ML estimates (not calculations).

Within ML-r²SCAN+U, Y2MgPdO6 in C2/m is found to have an electron effective mass of 2.49 m_e.